# Neural-network predictions for possibly hypothetical materials (not simulated directly)

We ran ML-DFT-r2SCAN on C11H15N5S(-111) (space group P-1) and found that its tensile surface stress averaged over directions is 0.1 N/m.
We ran ML-DFT-r2SCAN on SrRh6SiSn3 (space group P-6m2) and found that its interband ε2 (1.5 eV) is 27.
When Ca3NI3 (space group P21/m) is calculated with ML-r2SCAN+rVV10 shifted to the HSE06 gap, the Abbe number is 17.
We ran ML-DFT-r2SCAN on Cr6TaLaC2 (space group I4/m) and found that its reflectance (450 nm) is 52 %.
We ran ML-r2SCAN+rVV10 on Pt3Ge2(001) [Pnma] grown on Cu(111) [Fm-3m], lattice match 3 and found that its contact potential is 0.0 eV.
When Si5ZrPd6(010) (space group Immm) is calculated with ML-DFT-r2SCAN, the tensile surface stress averaged over directions is 1.6 N/m.
We ran ML-DFT-r2SCAN on AlCdPd2 (space group C2) and found that its interband ε2 (5 eV) is 5.7.
We ran ML-r2SCAN+rVV10 with HSE06 band edges on Mn on Ca's site in CaMnTe2 (space group I-42d) (in the growth that favours it most) (remark: further charges may be stable) and found that its formation energy with Fermi level at valence band top (charge +1) is -0.2 eV.
We ran ML-r2SCAN+rVV10 with HSE06 band edges on HgIn(01-12) [R-3m] on CdSe(110) [F-43m], lattice match 2 (remark: this method failed a lab check) and found that its hole barrier is 1.4 eV.
We ran ML-r2SCAN+rVV10 on PdNa4K3Br12 (space group C2/m) and found that its absorption of a small sphere in water (700 to 1350 nm) is 6.2 μm²/μm³.
When BaCaMo2O8 (space group I41/a) is calculated with ML-DFT-r2SCAN, the vibrational free energy (1000 K) is -250 meV/atom.
When RhTaS4 (space group Pmn21) is calculated with ML-DFT-HSE06, the predicted least direct gap is 1.1 eV.